Estimated by a model fitted to DFT

Within estimated HSE06, Al replacing a La atom paired with a Be atom at an interstitial site in hexagonal La2O3 is found to have an energy lowering upon pairing, Al_La(0) + Be_i(0) → Al_La–Be_i(0) of 0.58 eV. Within ML-predicted HSE06, interstitial K next to interstitial N in cubic Sc2O3 (Ia-3) is found to have a binding energy associated with K_i(+1) + N_i(-1) → K_i–N_i(0) of 0.66 eV. Within ML-predicted HSE06, B on the Al sublattice paired with the Hf_Al substitutional defect at nearest-neighbour distance in α-Al2O3 is found to have a defect-pair binding energy for B_Al(+1) + Hf_Al(+1) → B_Al–Hf_Al(+2) of 0.15 eV. Within surrogate HSE06, a complex of the K_i defect and substitutional Lu on the Hf site at nearest-neighbour separation in monoclinic HfO2 (P21/c) is found to have a pair binding energy at total charge +1 of 0.18 eV. A P_Ga substitution paired with substitutional Si on the As sublattice in zinc-blende GaAs was studied in ML-predicted HSE06 (remark: shallow levels aren't counted), where its ε(+1/-1) referenced to the valence band edge equals 1.19 eV. Within ML-predicted HSE06, a complex of substitutional phosphorus on the zirconium sublattice and a Ni_i interstitial in zircon, ZrSiO4 is found to have a binding energy, neutral complex from neutral partners of 1.8 eV. Within estimated HSE06, Pt on C's site next to interstitial N in 4H-SiC (P63mc) (remark: shallow levels aren't counted) is found to have a depth of the +3/+2 level below the CBM of 2.7 eV. Within ML-estimated HSE06, the Hf_Si-K_Si complex in α-quartz SiO2 (remark: shallow levels aren't counted) is found to have a transition level above valence band (+1/0) of 1.63 eV. Within ML-r2SCAN, vacancy-mediated Sn diffusion in Ge (Fd-3m) (diamond-cubic, on Ge's site, paired with a vacancy of Ge, charge +1) is found to have a long-range migration barrier of 1.13 eV. Al on Ga's site next to I on P's site in zinc-blende GaP was studied in ML-predicted HSE06, where its defect-pair binding energy for Al_Ga(0) + I_P(+2) → Al_Ga–I_P(+2) equals 0.06 eV. Within ML-estimated HSE06, the Cl_i-Na_i complex in wurtzite GaN (P63mc) is found to have a binding energy associated with Cl_i(+1) + Na_i(+1) → Cl_i–Na_i(+2) of -0.09 eV. Within ML-estimated HSE06, Si at a site normally held by Zn immediately neighbouring F at a site normally held by O in wurtzite ZnO is found to have a binding energy when E_F lies at the conduction band's bottom of -1.35 eV. Within ML-predicted HSE06, the 1NN complex of P occupying one Zr site with the P_O substitutional defect in HfZrO4 (Pc) (an ordered alloy) (remark: shallow levels aren't counted) is found to have a transition level above valence band (+4/+2) of 2.51 eV. An extra Cu atom between lattice sites adjacent to Ga substituting for B in h-BN (P63/mmc) was studied in ML-estimated HSE06 (remark: shallow levels aren't counted), where its CBM-referenced depth of ε(0/-1) equals 1.58 eV. The B_Sn-K_Sn pair in alpha-SnO (P4/nmm) was studied in surrogate HSE06, where its binding energy with the Fermi level at the conduction band's bottom equals 0.4 eV. Within ML-HSE06, a S_Te substitution beside hafnium in place of one cadmium atom in zinc-blende CdTe (F-43m) is found to have a binding energy of the neutral pair of 0.26 eV. Within estimated r2SCAN, Cr migration by the interstitial mechanism in LaAlO3 (R-3c) (rhombohedral, charge +3) is found to have a migration barrier of 1.91 eV. Within ML-predicted HSE06, S at a site normally held by N directly beside the C_Si substitutional defect in beta-Si3N4 is found to have a defect-pair binding energy for C_Si(-1) + S_N(+1) → C_Si–S_N(0) of 3.02 eV. Within estimated HSE06, an interstitial Co atom and an interstitial Co atom side by side in silicon is found to have a binding energy (positive if they attract) (Co_i(+1) + Co_i(+1) → Co_i–Co_i(+2)) of -0.26 eV. Within surrogate HSE06, one H atom in an interstitial position paired with substitutional Lu on the Ti site at nearest-neighbour distance in anatase TiO2 is found to have a binding energy associated with Lu_Ti(0) + H_i(+1) → Lu_Ti–H_i(+1) of -0.01 eV. Within ML-HSE06, a vacancy of Ge next to interstitial Mn in zinc-blende SiGe (an ordered alloy) (remark: shallow levels aren't counted) is found to have a transition level above valence band (-1/-2) of 1.08 eV. Within ML-predicted HSE06, the nearest-neighbour configuration of an extra C atom between lattice sites and one Hf atom in place of a host Ge atom in hexagonal GeO2 is found to have a binding energy for E_F pinned at mid-gap of 0.51 eV. Within ML-HSE06, Ge at a site normally held by Ga with the Na-on-Ga substitution as its nearest neighbour in β-Ga2O3 is found to have a fixed-charge binding energy (q = 0) of 0.64 eV. The 1NN complex of one K atom in an interstitial position with one Mo atom in place of a host Zn atom in zinc-blende ZnSe (F-43m) was studied in ML-predicted HSE06, where its energy released by the reaction Mo_Zn(+1) + K_i(+1) → Mo_Zn–K_i(+2) equals -0.21 eV.